## In₂₈Cu₁₁Ni₂₁GeAu₄ (P1, triclinic)
ML-DFT (r2SCAN) results
worst-axis resistivity scaling figure of merit ρ0 × λ: 21.7 ×10⁻¹⁶ Ω m²